# Values estimated by a neural network for real and hypothetical materials (not simulated directly)

Crystal	Space group	Case	Theory	Remark	Result
Fe3Co3Rh2	Immm	-	ML-r2SCAN meta-GGA	-	ε2^inter(1.5 eV) 25.2
Mn15AlO32	P1	-	ML-r²SCAN+U and HSE06	-	integrated IR intensity (strongest peak) 6730 km/mol
Ga6FeZr2S14	P3	T/K = 300	ML-r2SCAN meta-GGA	-	wavenumber below which vibrational modes carry 90% of the heat current 89 1/cm
Ba5Zn4Ga	P4/mmm	-	ML-r2SCAN meta-GGA	-	wavelength of the dip in reflectivity 704 nm
MnNb4O12	P-1	-	ML-r²SCAN+U shifted to the HSE06 gap	-	theoretical maximum power conversion efficiency of a 0.5 μm thick solar cell from direct absorption 1.3 %
Ti4NSe5	C2/m	-	ML-r²SCAN+rVV10	-	density of states at the Fermi energy including spin-orbit interaction 0.383 per eV per atom
LaCuAuSn	P4/nmm	-	ML-r2SCAN meta-GGA	-	real part of the dielectric function at 633 nm -3.9
Ibam SiSe2(110) on R-3m KErS2(10-14)	-	-	ML-r²SCAN+rVV10 with HSE06 band edges	4f levels left out	conduction band offset ΔEc (positive if lower in KErS2) -1.51 eV
ScNi2Bi	Cm	-	ML-r2SCAN meta-GGA	-	ε2^inter(1 eV) 33.3
MgZnCd2S4	I-42m	lithium at the magnesium position, in the growth limit that most favours this defect	ML-r²SCAN+rVV10 with HSE06 band edges	further charges may be stable	formation energy in the 0 charge state with the Fermi level at the valence band maximum 1.16 eV
ScPtCuMg	I-4m2	-	ML-r2SCAN meta-GGA	-	reflectivity at the dip wavelength 35.3 %
BeScInS3	Cc	-	ML-r²SCAN + SOC	-	CB spin-splitting coefficient α 0.0730 eV Å
Ni10In3	P6_3/m	-	ML-r2SCAN meta-GGA	-	density of states at the Fermi energy including spin-orbit interaction 0.86 per eV per atom
MnTcO4Cl	C2/m	(001) surface	ML-r²SCAN+U	-	energy of occupied surface states above the valence band maximum 0.219 eV
BaNiZnSi2	I-4m2	-	ML-r2SCAN meta-GGA	-	C_abs/V of a small sphere in water (400–700 nm) 15.7 μm²/μm³
Mg5Al2Sn12Bi5	C2/m	-	ML-r2SCAN meta-GGA	-	ε2^inter(1.5 eV) 43.9
La4Rh3Ge	Pmm2	-	ML-r2SCAN meta-GGA	-	intensity reflection coefficient at 633 nm 55.9 %
Cs2NaErCl6	Fm-3m	terbium at the sodium position, in the growth limit that most favours this defect	ML-r²SCAN+rVV10 with HSE06 band edges	further charges may be stable	formation energy in the +1 charge state with the Fermi level at the valence band maximum -3.93 eV
Yb2Zr3IrGa4	P-4m2	-	ML-r2SCAN meta-GGA	-	real part of the dielectric function at 633 nm -0.1
Li6Ca(MoO4)4	P1	-	ML-r²SCAN + SOC	-	Eg (r2SCAN+SOC) 4.49 eV
NdAlO3	Pnma	T/K = 300	ML-r2SCAN meta-GGA	-	phonon thermal conductivity 8.9 W m-1 K-1
Nb2Ru2Zn	Cmcm	-	ML-r2SCAN meta-GGA	-	ε2^inter(2 eV) 34.0
Na2CoI4	Pnma	-	ML-r²SCAN+U	-	phonon contribution to the Helmholtz free energy (T = 1000 K) -562 meV per atom
Y2Rh3Si4	P2_1/c	-	ML-r2SCAN meta-GGA	probably metallic, and in good metals electrons carry most of the heat	minimum lattice thermal conductivity κ_min 1.15 W m-1 K-1